Properties predicted by machine learning for possibly hypothetical materials:

We ran ML-r2SCAN+rVV10 with HSE06 band edges on P63/mmc Tm(0001) on Cmc21 Ge2ON2(110) (remark: this method failed a lab check; 4f levels left out) and found that its Schottky barrier Φn is 0.68 eV.
When Fm-3m La(111) on F-43m ZnTe(110) is calculated with ML-r2SCAN+rVV10 with HSE06 band edges (remark: this method failed a lab check), the Schottky barrier Φn is 0.79 eV.
We ran ML-r2SCAN+rVV10 with HSE06 band edges on Mn2Au(001) [I4/mmm] deposited on CaCN2(01-12) [R-3m] (remark: this method failed a lab check) and found that its Schottky barrier Φn is 1.95 eV.
We ran ML-r2SCAN+rVV10 with HSE06 band edges on PtAl(100) [P2_13] deposited on K2Se3(010) [Cmc2_1] (remark: this method failed a lab check) and found that its Schottky barrier Φn is 0.26 eV.
We ran ML-r2SCAN+rVV10 with HSE06 band edges on Bi(01-12) [R-3m] deposited on ZnSnO3(11-20) [R3c] (remark: this method failed a lab check) and found that its Schottky barrier Φn is -0.01 eV.
When Co2B(110) [I4/mcm] deposited on CdO(100) [Fm-3m] is calculated with ML-r2SCAN+rVV10 with HSE06 band edges (remark: this method failed a lab check), the Schottky barrier Φn is -0.98 eV.
When Al(110) [Fm-3m] deposited on As2Se3(010) [P2_1/c] is calculated with ML-r2SCAN+rVV10 with HSE06 band edges (remark: this method failed a lab check), the Schottky barrier Φn is 1.02 eV.
We ran ML-r2SCAN+rVV10 with HSE06 band edges on P42/mnm TaO2(110) on R3m GeTe(11-20) (remark: this method failed a lab check) and found that its Schottky barrier Φn is 0.45 eV.
We ran ML-r2SCAN+rVV10 with HSE06 band edges on SrPd5(10-10) [P6/mmm] deposited on Mg3Nb6O11(01-12) [P-3m1] (remark: this method failed a lab check) and found that its Schottky barrier Φn is 0.68 eV.
We ran ML-r2SCAN+rVV10 with HSE06 band edges on Pd2B(101) [Pnnm] deposited on In2O3(100) [Ia-3] (remark: this method failed a lab check) and found that its Schottky barrier Φn is 0.06 eV.
When ScRh3(110) [Pm-3m] deposited on ZnF2(110) [P4_2/mnm], coincidence cell 2 is calculated with ML-r2SCAN+rVV10 with HSE06 band edges (remark: this method failed a lab check), the Schottky barrier Φn is 1.27 eV.
We ran ML-r2SCAN+rVV10 with HSE06 band edges on NiS(10-11) [R3m] deposited on CdF2(110) [Fm-3m] (remark: this method failed a lab check) and found that its Schottky barrier Φn is 1.16 eV.
When Co2Si(100) [Pnma] deposited on SrO(100) [Fm-3m] is calculated with ML-r2SCAN+rVV10 with HSE06 band edges (remark: this method failed a lab check), the Schottky barrier Φn is 1.59 eV.
We ran ML-r2SCAN+rVV10 with HSE06 band edges on PrPt2(111) [Fd-3m] deposited on Nd2O2Te(101) [I4/mmm] (remark: this method failed a lab check; 4f levels left out) and found that its Schottky barrier Φn is 0.60 eV.
When Ti(0001) [P6_3/mmc] deposited on Bi2Te2Se(0001) [R-3m] is calculated with ML-r2SCAN+rVV10 with HSE06 band edges (remark: this method failed a lab check), the Schottky barrier Φn is -0.70 eV.
We ran ML-r2SCAN+rVV10 with HSE06 band edges on V3Sb(100) [Pm-3n] deposited on Ge2Sb2Te5(0001) [P-3m1] (remark: this method failed a lab check) and found that its Schottky barrier Φn is 0.19 eV.